{"formula": "Hf2TaCo9Re2Ge4", "sg": "P2/c", "xc": "ML-DFT (r2SCAN)", "formation energy [eV/atom]": -0.22}
{"formula": "tetragonal Sc3As", "sg": "P42/n", "xc": "ML-DFT (r2SCAN)", "unscreened plasma frequency [eV]": 1.21}
{"formula": "orthorhombic Ta3Zn3Cd10H13C3O21", "sg": "Pna21", "case": "Ta antisite on the O site (Ta_O)", "xc": "ML-r2SCAN+rVV10 with HSE06 band edges", "remark": "further charges may be stable", "(+/0) charge transition level above the VBM [eV]": 2.57}
{"formula": "monoclinic Rb2PbCl8", "sg": "C2/m", "xc": "ML-r2SCAN+rVV10", "formation energy [eV/atom]": -1.35}
{"formula": "trigonal Li2ZnSe2 (0001) surface", "sg": "P3m1", "xc": "ML-DFT (r2SCAN)", "valence band maximum below the vacuum level [eV]": 4.77}
{"formula": "Ge(100) with a ScNi overlayer", "xc": "ML-r2SCAN with HSE06 band edges", "remark": "this method failed a lab check", "n-type Schottky barrier height [eV]": 0.26}
{"formula": "rhombohedral Y3CoO6 (21-34) surface", "sg": "R-3", "xc": "ML-r2SCAN+U", "valence band maximum below the vacuum level [eV]": 4.15}
{"formula": "monoclinic ordered CsLiPSe3", "sg": "P21/c", "case": "Se vacancy defect (Vac_Se)", "xc": "ML-hybrid DFT (HSE06)", "remark": "further charges may be stable", "(0/-) charge transition level above the VBM [eV]": 2.57}
{"formula": "cubic CaY5In6Au", "sg": "F-43m", "xc": "ML-DFT (r2SCAN)", "remark": "without LO-TO splitting", "ω_max(Γ) [cm^-1]": 184}
{"formula": "Rh", "sg": "Fm-3m", "case": "dilute Mo solute", "xc": "ML-DFT (r2SCAN)", "solution energy E_sol (elemental solute reference) [eV]": -1.04}
{"formula": "V2SiO5", "sg": "Fddd", "xc": "ML-r2SCANh", "high-frequency dielectric constant ε∞": 3.96}
{"formula": "Ca3WO6(010) contacted by MgB2(10-11)", "xc": "ML-r2SCAN+rVV10 with HSE06 band edges", "remark": "this method failed a lab check", "n-type Schottky barrier height [eV]": 0.36}